Estimates from a network trained on simulations for materials that may not exist

Sb2Te (0001)/trigonal La2O3 (0001) interface by ML-r²SCAN+rVV10 with HSE06 band edges (remark: this method failed a lab check) -> Schottky barrier height for electrons 3.29 eV
NiAl (110)/La2O2Se (0001) interface by ML-r²SCAN+rVV10 with HSE06 band edges (remark: this method failed a lab check) -> Schottky barrier height for electrons 1.33 eV
Ir2Si (001)/trigonal La2O3 (0001) interface by ML-r²SCAN+rVV10 with HSE06 band edges (remark: this method failed a lab check) -> Schottky barrier height for electrons 2.37 eV
V8N (110)/Rb2PtS2 (011) interface by ML-r²SCAN+rVV10 with HSE06 band edges (remark: this method failed a lab check) -> Schottky barrier height for electrons 0.38 eV
Ccce AuSn4(010) on I-42d ZnSiAs2(110) by ML-r²SCAN+rVV10 with HSE06 band edges (remark: this method failed a lab check) -> Schottky barrier height for electrons 1.17 eV
P-6m2 LiPd(10-11) on Fd-3m Y2Ti2O7(110) by ML-r²SCAN+rVV10 with HSE06 band edges (remark: this method failed a lab check) -> Schottky barrier height for electrons 0.55 eV
FeAl6 (001)/SiO2 (101) [P4_12_12] interface by ML-r²SCAN+rVV10 with HSE06 band edges (remark: this method failed a lab check) -> Schottky barrier height for electrons 2.57 eV
TiSi2 (010) [Cmcm]/In6S7 (100) interface by ML-r²SCAN+rVV10 with HSE06 band edges (remark: this method failed a lab check) -> Schottky barrier height for electrons 0.16 eV